Estimated by a model fitted to DFT

| compound | space group | system | method | remark | result |
|---|---|---|---|---|---|
| 3C-SiC | F-43m | B on C's site next to interstitial vanadium (V, which isn't a vacancy) | ML-predicted HSE | shallow levels aren't counted | transition level above valence band (+1/0) 1.98 eV |
| m-HfO2 | - | (Te_O + W_Hf) complex | ML-HSE | shallow levels aren't counted | transition level above valence band (+1/0) 3.4 eV |
| c-Si | - | (Ge_Si + V_Si) complex | ML-HSE | shallow levels aren't counted | transition level above valence band (-1/-2) 1.04 eV |
| monoclinic ordered Hf0.5Zr0.5O2 | Pc | (Be_Zr + Ta_Zr) complex, ordered alloy structure | ML-HSE | shallow levels aren't counted | transition level above valence band (-2/-3) 5.33 eV |
| alpha-quartz SiO2 | P3221 | F on O's site next to interstitial Cu | ML-predicted HSE | shallow levels aren't counted | transition level above valence band (+2/0) 3.35 eV |
| bixbyite In2O3 | Ia-3 | (C_O + Cr_i) complex | surrogate HSE | shallow levels aren't counted | transition level above valence band (+4/+2) 1.83 eV |
| β-Si3N4 | - | (As_Si + Se_N) complex | surrogate HSE | shallow levels aren't counted | transition level above valence band (0/-2) 4.5 eV |
| alpha-Al2O3 | R-3c | (C_O + Te_O) complex | ML-estimated HSE | shallow levels aren't counted | transition level above valence band (+6/+4) 0.98 eV |
| beta-Ga2O3 | - | interstitial chlorine atom next to an interstitial vanadium atom | ML-estimated HSE | shallow levels aren't counted | transition level above valence band (+3/+2) 1.95 eV |
| hexagonal La2O3 | - | (Cd_La + S_O) complex | ML-predicted HSE | shallow levels aren't counted | transition level above valence band (+3/+1) 1.85 eV |
| wurtzite AlN | P63mc | (Ta_Al + V_N) complex | surrogate HSE | shallow levels aren't counted | transition level above valence band (+4/+3) 0.25 eV |
| monoclinic ZrO2 | P21/c | P on Zr's site next to Sr on Zr's site | ML-HSE | shallow levels aren't counted | transition level above valence band (-1/-3) 4.57 eV |